ML-r2SCAN with HSE06 band edges gives a nickel-for-yttrium substitution in YSc3Au4O12 (space group #155) (in the growth regime where the defect forms most readily) (remark: further charges may be stable) a formation energy with Fermi level at valence band top (charge 0) of 2.05 eV.
ML-r2SCAN with HSE06 band edges predicts that Bi vacancy in Ca2BiVO6 (space group Cmc21) (in the growth that favours it most) (remark: further charges may be stable) has a formation energy with Fermi level at valence band top (charge 0) of 4.46 eV.
ML-r2SCAN with HSE06 band edges gives a niobium-for-zirconium substitution in Zr3O3N2 (space group #8) (in the growth regime where the defect forms most readily) (remark: further charges may be stable) a formation energy with Fermi level at valence band top (charge 0) of 2.04 eV.
ML-r2SCAN with HSE06 band edges gives N on Te's site in RuTe2 (space group Pnnm) (in the growth that favours it most) (remark: further charges may be stable) a formation energy with Fermi level at valence band top (charge 0) of 4.63 eV.
ML-r2SCAN with HSE06 band edges gives a terbium-for-magnesium substitution in ordered MgSiAs1.5P0.5 (space group #5) (in the growth regime where the defect forms most readily) (remark: further charges may be stable) a formation energy with Fermi level at valence band top (charge 0) of 2.61 eV.
ML-r2SCAN with HSE06 band edges gives a fluorine-for-oxygen substitution in In7GeIrO8 (space group #216) (in the growth regime where the defect forms most readily) (remark: further charges may be stable) a formation energy with Fermi level at valence band top (charge 0) of 0.18 eV.
ML-r2SCAN with HSE06 band edges predicts that a gallium-for-beryllium substitution in BeSiAs2 (space group #122) (in the growth regime where the defect forms most readily) (remark: further charges may be stable) has a formation energy with Fermi level at valence band top (charge 0) of 1.33 eV.
ML-r2SCAN with HSE06 band edges predicts that an ytterbium-for-yttrium substitution in VYO4 (space group #88) (in the growth regime where the defect forms most readily) (remark: further charges may be stable) has a formation energy with Fermi level at valence band top (charge 0) of 0.28 eV.
ML-r2SCAN+rVV10 with HSE06 band edges predicts that a lithium-for-calcium substitution in Cu2Ca2Te3 (space group #166) (in the growth regime where the defect forms most readily) (remark: further charges may be stable) has a formation energy with Fermi level at valence band top (charge 0) of 0.19 eV.
ML-r2SCAN with HSE06 band edges gives N on O's site in La2InBO6 (space group R-3) (in the growth that favours it most) (remark: further charges may be stable) a formation energy with Fermi level at valence band top (charge 0) of 3.11 eV.
ML-r2SCAN+rVV10 with HSE06 band edges predicts that a manganese-for-antimony substitution in ordered GaSb0.5As0.5 (space group #115) (in the growth regime where the defect forms most readily) (remark: further charges may be stable) has a formation energy with Fermi level at valence band top (charge 0) of 1.05 eV.
ML-r2SCAN with HSE06 band edges gives W on Ta's site in BaTaF7 (space group Pa-3) (in the growth that favours it most) (remark: further charges may be stable) a formation energy with Fermi level at valence band top (charge 0) of 0.18 eV.
ML-r2SCAN with HSE06 band edges gives As vacancy in In7As5Te3 (space group Cm) (in the growth that favours it most) (remark: further charges may be stable) a formation energy with Fermi level at valence band top (charge 0) of 1.78 eV.
ML-r2SCAN with HSE06 band edges predicts that a nitrogen-for-carbon substitution in antifluorite Be2C (in the growth regime where the defect forms most readily) (remark: further charges may be stable) has a formation energy with Fermi level at valence band top (charge 0) of 2.02 eV.
ML-r2SCAN with HSE06 band edges gives Cr on Cu's site in YCuSe2 (space group C2/m) (in the growth that favours it most) (remark: further charges may be stable) a formation energy with Fermi level at valence band top (charge 0) of 1.46 eV.
ML-r2SCAN+rVV10 with HSE06 band edges predicts that a zinc-on-mercury antisite defect in Zn2HgS3 (space group #9) (in the growth regime where the defect forms most readily) (remark: further charges may be stable) has a formation energy with Fermi level at valence band top (charge 0) of -0.01 eV.